Machine-learning estimates, not calculations

monoclinic HfO2, F_i-Fe_i complex / estimated HSE06 / complex binding energy for total charge +1 0.92 eV
3C-SiC, O_C-Na_i pair / ML-predicted HSE06 / charge-conserving binding energy for O_C(+2) + Na_i(+1) → O_C–Na_i(+3) -1.01 eV